| Crystal | Method | Remark | Estimated optical gap E_opt from Tauc extrapolation [eV] |
|---|---|---|---|
| glassy La–Zr–Y–Hf–O (17.1 at.% La, 8.9 at.% Zr, 6.3 at.% Y, 4.8 at.% Hf and 62.8 at.% O) | ML-r2SCAN with HSE06's shift | a learned potential made the glass; this method failed a lab check | 5.25 |
| glassy Ta–Hf–La–O (13.1 at.% Ta, 10.1 at.% Hf, 9.5 at.% La and 67.3 at.% O) | ML-r2SCAN with HSE06's shift | a learned potential made the glass; this method failed a lab check | 5.03 |
| amorphous Ge44Ti38La18 oxide | ML-r2SCAN with HSE06's shift | a learned potential made the glass; this method failed a lab check | 4.46 |
| glassy Mg–Si–P–Ge–O (14.9 at.% Mg, 13.1 at.% Si, 6 at.% P, 3.4 at.% Ge and 62.7 at.% O) | ML-r2SCAN with HSE06's shift | a learned potential made the glass; this method failed a lab check | 5.63 |
| glassy NbSiS (atomic ratio Nb:Si:S = 32:37:31) | ML-r2SCAN with HSE06's shift | a learned potential made the glass; this method failed a lab check | 2.15 |
| glassy GePS (atomic ratio Ge:P:S = 63:12:25) | ML-r2SCAN with HSE06's shift | a learned potential made the glass; this method failed a lab check | 0.48 |
| amorphous Zr97Mg3 oxynitride with 77% N | ML-r2SCAN with HSE06's shift | a learned potential made the glass; this method failed a lab check | 2.68 |
| glassy SiSeS (atomic ratio Si:Se:S = 7:79:14) | ML-r2SCAN with HSE06's shift | a learned potential made the glass; this method failed a lab check | 1.57 |
| glassy Si–Ca–Al–O–N (26 at.% Si, 10.1 at.% Ca, 5.9 at.% Al, 32.5 at.% O and 25.6 at.% N) | ML-r2SCAN with HSE06's shift | a learned potential made the glass; this method failed a lab check | 5.14 |
| amorphous B91Si9 oxide | ML-r2SCAN with HSE06's shift | a learned potential made the glass; this method failed a lab check | 8.03 |
| melt-quenched amorphous TiLaAg (atomic ratio Ti:La:Ag = 54:24:22) | ML-r2SCAN with HSE06's shift | a learned potential made the glass; this method failed a lab check | 2.34 |
| glassy Si–Sc–Hf–O (13.1 at.% Si, 13.1 at.% Sc, 9.2 at.% Hf and 64.5 at.% O) | ML-r2SCAN with HSE06's shift | a learned potential made the glass; this method failed a lab check | 5.84 |
| melt-quenched amorphous GaGe (atomic ratio Ga:Ge = 89:11) | ML-r2SCAN with HSE06's shift | a learned potential made the glass; this method failed a lab check | 1.00 |
| glassy Si–B–P–O (12.8 at.% Si, 11.1 at.% B, 9.7 at.% P and 66.4 at.% O) | ML-r2SCAN with HSE06's shift | a learned potential made the glass; this method failed a lab check | 7.76 |
| glassy Ta–Al–Si–O–N (15.5 at.% Ta, 10.4 at.% Al, 7.7 at.% Si, 59.8 at.% O and 6.6 at.% N) | ML-r2SCAN with HSE06's shift | a learned potential made the glass; this method failed a lab check | 4.36 |
| glassy Si–Mg–Al–O (25.5 at.% Si, 10 at.% Mg, 1.5 at.% Al and 63.1 at.% O) | ML-r2SCAN with HSE06's shift | a learned potential made the glass; this method failed a lab check | 6.36 |
| glassy Hf–Y–Si–La–O (27.2 at.% Hf, 3.1 at.% Y, 2.7 at.% Si, 1 at.% La and 66 at.% O) | ML-r2SCAN with HSE06's shift | a learned potential made the glass; this method failed a lab check | 5.58 |
| glassy ZrTeSe (atomic ratio Zr:Te:Se = 14:4:82) | ML-r2SCAN with HSE06's shift | a learned potential made the glass; this method failed a lab check | 1.33 |
| glassy Zr–Si–Hf–O (21 at.% Zr, 9 at.% Si, 3.3 at.% Hf and 66.7 at.% O) | ML-r2SCAN with HSE06's shift | a learned potential made the glass; this method failed a lab check | 5.33 |
| glassy Mg–Ta–O (22.1 at.% Mg, 16 at.% Ta and 62 at.% O) | ML-r2SCAN with HSE06's shift | a learned potential made the glass; this method failed a lab check | 5.00 |
| glassy GaTeSe (atomic ratio Ga:Te:Se = 31:50:19) | ML-r2SCAN with HSE06's shift | a learned potential made the glass; this method failed a lab check | 0.89 |
| glassy La–Ti–Nb–O (19.5 at.% La, 8.8 at.% Ti, 7.1 at.% Nb and 64.6 at.% O) | ML-r2SCAN with HSE06's shift | a learned potential made the glass; this method failed a lab check | 4.60 |
| amorphous Al64Ta36 oxynitride with 16% N | ML-r2SCAN with HSE06's shift | a learned potential made the glass; this method failed a lab check | 4.18 |
| amorphous Mn29La27Sr24Si20 oxide | ML-r2SCAN with HSE06's shift | a learned potential made the glass; this method failed a lab check | 3.97 |
| glassy Ta–Y–Sc–Al–O (15 at.% Ta, 8.8 at.% Y, 5.8 at.% Sc, 4.4 at.% Al and 66 at.% O) | ML-r2SCAN with HSE06's shift | a learned potential made the glass; this method failed a lab check | 4.98 |
| glassy WAsSbS (atomic ratio W:As:Sb:S = 10:21:46:23) | ML-r2SCAN with HSE06's shift | a learned potential made the glass; this method failed a lab check | 0.58 |
| glassy ZrSb (atomic ratio Zr:Sb = 18:82) | ML-r2SCAN with HSE06's shift | a learned potential made the glass; this method failed a lab check | 0.94 |
| amorphous Ti64Ge36 oxide | ML-r2SCAN with HSE06's shift | a learned potential made the glass; this method failed a lab check | 4.26 |
| glassy Hf–La–O–N (35.1 at.% Hf, 3.5 at.% La, 33.8 at.% O and 27.7 at.% N) | ML-r2SCAN with HSE06's shift | a learned potential made the glass; this method failed a lab check | 3.30 |
| glassy Si–Sr–O (29.1 at.% Si, 6.4 at.% Sr and 64.5 at.% O) | ML-r2SCAN with HSE06's shift | a learned potential made the glass; this method failed a lab check | 6.65 |
| amorphous Ti45Al28Si14Hf13 oxide | ML-r2SCAN with HSE06's shift | a learned potential made the glass; this method failed a lab check | 4.27 |
| amorphous Ge16As6Si8Se70 | ML-r2SCAN with HSE06's shift | a learned potential made the glass; this method failed a lab check | 1.78 |